# Machine-learning estimates for possibly hypothetical materials (not calculations)

When MnMg<sub>4</sub>N<sub>5</sub> (No. 87) is calculated with ML-DFT (PBEsol), the E is 313 GPa.